At the ML-DD-RSH-CAM level, the $\mathrm{H_{i}}$ defect in ordered Mg$_{0.25}$Zn$_{0.75}$O (space group #8) (remark: further charges may be stable) shows an acceptor ionization energy (-/0) of 4.96 eV.
At the ML-DFT (r2SCAN) level, HgAg$_{2}$SiSe$_{2}$S$_{2}$ (space group #42) shows a r2SCAN high-frequency relative permittivity of 7.83.
According to ML-G0W0 with spin-orbit coupling, Cr$_{4}$AlNiS$_{8}$ (space group #115) has an estimated band gap E$_{g}$ of 1.17 eV.
At the ML-DFT (r2SCAN) level, a-SiO$_{2}$ with a largely disordered CaZr overlayer (remark: a learned potential made the glass) shows an unrelaxed work of separation of 3.59 J/m2.
According to ML-HSE06 + SOC, the GaSb$_{0.375}$As$_{0.625}$–Zn$_{0.5625}$Mg$_{0.4375}$Se$_{0.125}$Te$_{0.875}$ heterointerface on InP(001) (remark: this method failed a lab check) has a ΔE$_{c}$ (Zn$_{0.5625}$Mg$_{0.4375}$Se$_{0.125}$Te$_{0.875}$ relative to GaAs$_{0.625}$Sb$_{0.375}$) of 0.88 eV.
According to ML-DFT (r2SCAN), Ga$_{2}$CaSiS$_{6}$ (space group #123) has a CBM effective mass of 0.34 m₀.
According to ML-hybrid DFT (HSE06), the (112) surface of CaGd2Al4SiO12 (space group I41/acd) (from the bulk band edges) has a valence band maximum below the vacuum level of 7.38 eV.
At the ML-DFT (r2SCAN) level, Al and Zr on each other's sites in Zr3NbAl8 (space group R3m) (charge: 0) shows a defect formation energy E$_{form}$ of a closely spaced antisite pair of 2.10 eV.
According to ML-r2SCAN+rVV10, Ta$_{19}$As$_{19}$Se$_{62}$ glass (remark: a learned potential made the glass) has a density of 5.77 g/cc.
According to ML-r2SCAN with hybrid band edges, amorphous Si0.6Hf0.4O1.45N0.36 on Ge (remark: a learned potential made the glass; this method failed a lab check) has a ΔE$_{c}$ (Si$_{0.6}$Hf$_{0.4}$O$_{1.45}$N$_{0.36}$ relative to Ge) of 3.12 eV.
At the ML-r2SCAN with HSE06 band edges level, the $\mathrm{V_{Ti}}$ defect in ordered Hf$_{0.5}$Ti$_{0.5}$O$_{2}$ (space group #65) (remark: further charges may be stable) shows a (0/+) defect level above the top of the valence band of 0.85 eV.
At the ML-r2SCAN+rVV10 level, the MoP$_{2}$(010) [Cmc2$_{1}$]/Pd$_{2}$Si(10$\bar{1}$0) [P$\bar{6}$2m] interface (remark: this method failed a lab check) shows a work of interfacial separation of 2.11 J/m2.